Machine-learning estimates, not calculations

Within estimated HSE06, the Mo_Ga-H_i pair in β-Ga2O3 (remark: shallow levels aren't counted) is found to have a location of ε(+4/+3) above the valence band edge of 1.08 eV.